These calculated values have been blurred a little, so none is exact

Formula, Case, Method, Remark, Result
zircon-type HfSiO4, V_Hf-V_O pair, approximate HSE06, -, transition level below conduction band (-2/-3) 2.63 eV
cubic diamond (C), substitutional P on the C site next to Sn on the C sublattice, approximate HSE06, P_C–Sn_C(-1) may not be converged, depth of the +1/-1 level below the CBM 1.01 eV